Machine-learning estimates, not calculations

[ML-predicted r2SCAN+rVV10] Hf5Si3(0001) [P6_3/mcm] covered by YB2(10-10) [P6/mmm]: work of separation W_sep = 5.37 J m⁻²
[ML-predicted r2SCAN+rVV10] CaHCl(001) [P4/nmm] covered by Re(0001) [P6_3/mmc] (remark: this method failed a lab check: work of separation): work of separation W_sep = 0.35 J m⁻²
[ML-predicted r2SCAN+rVV10] Ba3P4(100) [Fdd2] covered by Tl(0001) [P6_3/mmc] (remark: this method failed a lab check: work of separation): work of separation W_sep = 0.8 J m⁻²
[ML-predicted r2SCAN+rVV10] YSi2(001) [I4_1/amd] covered by Ti3Al(10-10) [P6_3/mmc]: work of separation W_sep = 3.51 J m⁻²
[ML-predicted r2SCAN+rVV10] RuS2(100) [Pa-3] covered by KF(100) [Fm-3m]: work of separation W_sep = 0.4 J m⁻²
[ML-predicted r2SCAN+rVV10] KErS2(10-11) [R-3m] covered by MnTe(0001) [P6_3/mmc]: work of separation W_sep = 0.61 J m⁻²
[ML-predicted r2SCAN+rVV10] I4/mcm W5Si3(110) on C2/m MgV2O6(10-1) (remark: this method failed a lab check: work of separation): work of separation W_sep = 2.38 J m⁻²
[ML-predicted r2SCAN+rVV10] Co2AlSi2(0001) [P-3m1] covered by PdCoO2(0001) [R-3m]: work of separation W_sep = 5.05 J m⁻²